Rough figures, taken from calculations and perturbed at random.

[approximate HSE06 with spin–orbit coupling] The conduction band offset ΔE_c (positive if lower in GaAs0.5Sb0.5) for GaAs0.5Sb0.5/In0.25Ga0.75As0.875Sb0.125 on InP(001) is -0.4 eV.
Note that the approximate r²SCAN Gibbs energy of GB segregation for Y in the W matrix (T = 800 K) is about -1.81 eV.
For CuPd(110) on Ca-ended CaSnO3(010) (orthorhombic perovskite structure) (remark: this method failed a lab check: a work of adhesion's change between two substrates), the reversible work per unit area to separate the interface into two free surfaces expected from approximate r²SCAN+rVV10 is 1.65 J/m².
At the approximate r²SCAN level, the E(solute at interface) − E(solute in bulk GaN) for the AlN/GaN(0001) heterojunction with an interfacial Cl interstitial (2.85×10¹⁴ per cm²) is about -0.23 eV.
Next is the Al0.25Ga0.75N/GaN(0001) heterojunction with an interfacial Te_N defect (2.85×10¹⁴ per cm²), where approximate r²SCAN puts the E(solute at interface) − E(solute in bulk Al0.25Ga0.75N) at about -0.3 eV.
The value we adopt for the approximate HSE association energy (neutral defects, positive means attraction) of the H-H pair (H_i–H_i) in zinc-blende indium phosphide is 2.24 eV.
At the approximate HSE level, the association energy (neutral defects, positive means attraction) for the N-In pair (N_As–In_Ga) in zinc-blende gallium arsenide (F-43m, no. 216) is 0.45 eV.
Note that the approximate r²SCAN with HSE06 band edges p-SBH for CaTi on amorphous HfO2 (remark: a learned potential made the glass; doubtful) is about 4.65 eV.
Turning to Fm-3m LaMg3(100) on Fm-3m PaAs(100), the approximate r²SCAN+rVV10 work per unit area to separate the interface into two free surfaces amounts to 0.9 J/m².
Here the upper-bound migration barrier for 3D percolation for migration of the Zr_Ge–Vac_Ge pair in rutile germanium dioxide (4- charge state) is given by approximate r²SCAN as 3.26 eV.
Density functional theory with approximate r²SCAN+rVV10 puts the work per unit area to separate the interface into two free surfaces for I41/amd YSi2(001) on F-43m ScNiBi(100) (remark: this method failed a lab check: work of separation) at about 1.80 J/m².
Our approximate r²SCAN+rVV10 with HSE06 band edges estimate of the n-SBH for a Nb3Si(100) contact on In2O3(100) (remark: this method failed a lab check: a barrier's change between two metals on one substrate) is -0.65 eV.
Modelling an AlRu electrode on a-SiO2 (remark: a learned potential made the glass) with approximate r²SCAN, one finds that the unrelaxed W_sep is about 0.16 J/m².
The metastable (-1/-2) thermodynamic transition level below the conduction band edge obtained with approximate HSE for the F-F pair (F_O–F_O) in corundum (alumina) is about 0.37 eV.
Checked the approximate r²SCAN+rVV10 with HSE06 band edges conduction band offset ΔE_c (positive if lower in MoSTe) for a PtTe2/MoSTe heterobilayer and got -0.46 eV.
Within the approximate HSE approximation, the association energy (neutral defects, positive means attraction) for the H-Ge pair (H_i–Ge_Ga) in beta-gallium oxide takes the value 0.30 eV.
The approximate r²SCAN+rVV10 with HSE06 band edges result for the conduction band offset ΔE_c (positive if lower in Bi2Se3) of CF on Bi2Se3 is 1.15 eV.
If approximate r²SCAN is used for the F impurity in HCP Co at T = 550 K, the resulting Gibbs energy of GB segregation is about -0.73 eV.
